Output of a DFT surrogate for known or invented materials (not first-principles results)

At the ML-HSE06 + spin-orbit coupling level, the interface of Zn$_{x}$Cd$_{1-x}$Se (x = 0.125) with In$_{0.375}$Ga$_{0.625}$As$_{0.75}$Sb$_{0.25}$ (substrate: InP(001)) (remark: this method failed a lab check) shows a conduction band offset (second layer relative to the first layer) of 0.1 eV.
According to ML-HSE06 + spin-orbit coupling, the interface of In$_{x}$Ga$_{1-x}$As (x = 0.4375) with InAs$_{1-x}$P$_{x}$ (x = 0.75) (substrate: GaAs(110)) (remark: this method failed a lab check) has a conduction band offset (second layer relative to the first layer) of 0.1 eV.
At the ML-HSE06 + spin-orbit coupling level, the interface of GaAs$_{1-x}$Sb$_{x}$ (x = 0.25) with In$_{0.5}$Al$_{0.125}$Ga$_{0.375}$P (substrate: GaP$_{0.375}$Sb$_{0.625}$(001)) (remark: this method failed a lab check) shows a conduction band offset (second layer relative to the first layer) of 0.3 eV.
According to ML-HSE06 + spin-orbit coupling, the interface of In$_{x}$Ga$_{1-x}$As (x = 0.5) with Al$_{x}$Ga$_{1-x}$Sb (x = 0.75) (substrate: InP(001)) (remark: this method failed a lab check) has a conduction band offset (second layer relative to the first layer) of 0.9 eV.
According to ML-HSE06 + spin-orbit coupling, the interface of In$_{x}$Ga$_{1-x}$Sb (x = 0.1875) with GaAs$_{1-x}$Sb$_{x}$ (x = 0.5) (substrate: CdSe(001)) (remark: this method failed a lab check) has a conduction band offset (second layer relative to the first layer) of -0.3 eV.
At the ML-HSE06 + spin-orbit coupling level, ZnS0.625Te0.375/Al0.875Ga0.125As0.875P0.125 on GaAs(110) (remark: this method failed a lab check) shows a conduction band offset (second layer relative to the first layer) of 0.1 eV.
At the ML-HSE06 + spin-orbit coupling level, the interface of In$_{x}$Al$_{1-x}$Sb (x = 0.25) with In$_{0.25}$Al$_{0.375}$Ga$_{0.375}$Sb (substrate: InAs$_{0.625}$P$_{0.375}$(001)) (remark: this method failed a lab check) shows a conduction band offset (second layer relative to the first layer) of 0.0 eV.
At the ML-HSE06 + spin-orbit coupling level, the interface of MgS$_{1-x}$Se$_{x}$ (x = 0.75) with Ge (substrate: GaAs(110)) (remark: this method failed a lab check) shows a conduction band offset (second layer relative to the first layer) of -0.4 eV.
At the ML-HSE06 + spin-orbit coupling level, CdS0.4375Se0.5625/InAs0.8125Sb0.1875 on InAs(110) (remark: this method failed a lab check) shows a conduction band offset (second layer relative to the first layer) of -0.2 eV.
At the ML-HSE06 + spin-orbit coupling level, In0.625Al0.0625Ga0.3125As/In0.5Al0.5As0.75P0.25 on ZnTe(001) (remark: this method failed a lab check) shows a conduction band offset (second layer relative to the first layer) of 0.6 eV.
At the ML-HSE06 + spin-orbit coupling level, the interface of Al$_{0.0625}$Ga$_{0.9375}$As$_{0.125}$Sb$_{0.875}$ with AlSb (substrate: In$_{0.125}$Al$_{0.875}$Sb(001)) (remark: this method failed a lab check) shows a conduction band offset (second layer relative to the first layer) of 0.7 eV.
At the ML-HSE06 + spin-orbit coupling level, the interface of Zn$_{x}$Cd$_{1-x}$Se (x = 0.25) with AlAs$_{1-x}$Sb$_{x}$ (x = 0.4375) (substrate: GaP$_{0.0625}$Sb$_{0.9375}$(001)) (remark: this method failed a lab check) shows a conduction band offset (second layer relative to the first layer) of 0.8 eV.
At the ML-HSE06 + spin-orbit coupling level, Hg0.0625Cd0.9375S/In0.375Al0.625As on GaAs(001) (remark: this method failed a lab check) shows a conduction band offset (second layer relative to the first layer) of 1.0 eV.
At the ML-HSE06 + spin-orbit coupling level, the interface of Hg$_{x}$Mg$_{1-x}$Se (x = 0.375) with In$_{0.5}$Al$_{0.4375}$Ga$_{0.0625}$As (substrate: GaAs(001)) (remark: this method failed a lab check) shows a conduction band offset (second layer relative to the first layer) of 0.5 eV.
At the ML-HSE06 + spin-orbit coupling level, the interface of GaAs with Al$_{0.25}$Ga$_{0.75}$As$_{0.375}$P$_{0.625}$ (substrate: InP(001)) (remark: this method failed a lab check) shows a conduction band offset (second layer relative to the first layer) of 0.3 eV.
At the ML-HSE06 + spin-orbit coupling level, Zn0.6875Cd0.3125Se/Zn0.5625Mg0.4375S0.125Se0.6875Te0.1875 on Zn0.75Cd0.25Se(001) (remark: this method failed a lab check) shows a conduction band offset (second layer relative to the first layer) of 0.5 eV.